Sr₂Cu₃SiAg in P4̄m2
functional: ML-r2SCAN
permittivity at 633 nm (ε2): 14.1

scandium tin selenide (Sc₂SnSe₄) in Fd3̄m
functional: ML-r²SCAN+rVV10 shifted to the HSE06 gap
refractive index at 589 nm: 3.09

potassium thorium telluride (K₂ThTe₃) in C2/m
functional: ML-r²SCAN+rVV10 shifted to the HSE06 gap
estimated onset above band gap: 0.255 eV

La-Ir-Ag compound La₅IrAg₂ in P2/m
functional: ML-r2SCAN
interband ε2 (2 eV): 13.9

C₁₀H₂₀Cl₂N₂O₂Ru₂ in P2₁/c
functional: ML-r²SCAN+rVV10 shifted to the HSE06 gap
onset of direct absorption at 10 per μm: 4.65 eV

yttrium gallium iron germanide (YGa₁₀FeGe₆) in Cmcm
functional: ML-r2SCAN
elastic constant (C33): 134 GPa

scandium niobium molybdenum oxide (Sc₆Nb₅Mo₅O₃₂) in Pm
functional: ML-r²SCAN+U
gap slope with pressure: -7 meV/GPa

Li2NdCeNb20O32 in P1
functional: ML-r2SCAN
cohesive energy: 6.72 eV/atom

Zr-Ga-Zn compound ZrGaZn in Immm
functional: ML-r2SCAN
permittivity at 633 nm (ε2): 18.4

aluminum tin antimonide (AlSnSb₂) in R3̄m
functional: ML-r²SCAN+rVV10
daylight through a 10 nm film: 13.1 %

BaAlPO in P63mc, at 300 K
functional: ML-r2SCAN
frequency below which heat is carried (50%): 57.8 cm-1

Zn2Ti3O8 in R32
functional: ML-r2SCAN
longitudinal sound speed: 7.14 km/s

Y-Cu-Zn compound Y₂Cu₁₆Zn in R3m
functional: ML-r2SCAN
lowest plasma frequency: 4.11 eV

C₁₀H₈N₂O₄Te in P1̄
functional: ML-r²SCAN with spin–orbit coupling
conduction spin splitting coefficient α: 0.0000 eV Å

Rb2Ni2PoO6 in C2/m
functional: ML-r²SCAN+U
magnetic moment: 0.001 μB per atom

Hf-Sc-Rh compound Hf₁₁Sc₄Rh₂₀ in Immm
functional: ML-r2SCAN
resistivity times mean free path along best axis: 14.6 ×10⁻¹⁶ Ω m²

K₂Ga(CO₃)(PO₄) in P2₁/m
functional: ML-r2SCAN
electron density of states mass: 0.61 m_e

radium tantalum oxide (RaTaO₄) in I4₁/a
functional: ML-r²SCAN shifted to the HSE06 gap
birefringence at long wavelengths: 0.092

Zn-Co-Ni compound Zn₃Co₃Ni₅ in Pmm2
functional: ML-r2SCAN
Curie Weiss temperature: 971 K

C₁₃H₁₂F₃NO₂ in P2₁
functional: ML-r²SCAN+rVV10 shifted to the HSE06 gap
efficiency of an ideal solar cell 0.5 μm thick by direct absorption: 0.0 %

Ag₃SbSe₄ in I4̄3m
functional: ML-r²SCAN+rVV10
minimum lattice thermal conductivity: 0.374 W/(m K)

Fe-In-Zn compound Fe₆InZn in P4/mmm
functional: ML-r2SCAN
interband ε2 (1.25 eV): 28.4

SrMnPF in P4/nmm
functional: ML-HSE06
birefringence: 0.627

Li₂MoF₆ (lithium hexafluoromolybdate(IV)) in P4₂/mnm
functional: ML-r²SCAN+U shifted to the HSE06 gap
efficiency of an ideal solar cell 0.5 μm thick by direct absorption: 0.8 %

strontium potassium tantalum oxide (Sr₂KTaO₆) in C2/m
functional: ML-r2SCAN
magnetic moment: 0.000 μB per atom

YInSeS in P6̄m2
functional: ML-r2SCAN
highest phonon frequency: 297 cm-1

potassium zinc selenide (K₂ZnSe₂) in Ibam
functional: ML-r2SCAN
highest longitudinal phonon frequency at gamma: 228 cm-1

Pd₄GeP in Pnma
functional: ML-r2SCAN
highest phonon frequency: 349 cm-1

SrB₂Se₄ in R3̄
functional: ML-r2SCAN
r2SCAN gap without the coupling: 2.69 eV

La4Ir3Au5 in Pm
functional: ML-r2SCAN
hydrostatic bulk modulus: 102 GPa

Ba₂Hf₄Sb₃N₂ in I4/mmm
functional: ML-r²SCAN+rVV10
volume: 24.0 Å³ per atom

a-ZrO₂-SiO₂-HfO₂ (35 mol% SiO₂ and 25 mol% HfO₂, balance ZrO₂)
functional: ML-r²SCAN+rVV10
remark: a learned potential made the glass
mean bond length: 1.987 Å